Formula, Symmetry, Case, Theory, Remark, Result
SrZnGa₂Al, "Imm2, #44", -, ML-DFT (r2SCAN), -, elastic constant (C66) 43 GPa
Ca2BeAg6, C2/m, -, ML-DFT (r2SCAN), -, cohesive energy 2.9 eV/atom
Fr₂RbBr₃, "P-3m1, #164", -, ML-hybrid DFT (HSE06), -, predicted least direct gap 5.2 eV
Sr₂Rh₂Al, "Fdd2, #43", -, ML-DFT (r2SCAN), -, states at Fermi level 0.47 per eV per atom
H4Ta3PaO12, R3, -, ML-DFT (r2SCAN), -, electron polaron binding 381 meV
Y3Ru2Si, P4/mmm, -, ML-DFT (r2SCAN), -, density 6.7 g/cm³
Ca2Zn5Sn3, Ibam, -, ML-DFT (r2SCAN), -, permittivity at 633 nm (ε2) 27
WSeS, "P-3m1, #164", substitutional fluorine impurity at the sulfur site, ML-r2SCAN+rVV10 with HSE06 band edges, further charges may be stable, transition level below conduction band (0/-1) 0.1 eV
Li₄C₄Bi, "R-3m, #166", -, ML-DFT (r2SCAN), -, permittivity at 633 nm (ε1) 1
MoVO₃, "Pm-3m, #221", -, ML-r2SCAN+U, -, volume 11 Å³ per atom
GeTaS₄, "Imm2, #44", -, ML-r2SCAN+rVV10, -, formation energy with spin-orbit coupling -0.8 eV/atom
Cs₂HgPu₃O₁₂, "Amm2, #38", -, ML-r2SCAN+U shifted to the HSE06 gap, -, efficiency of an ideal solar cell 0.5 μm thick by direct absorption 11 %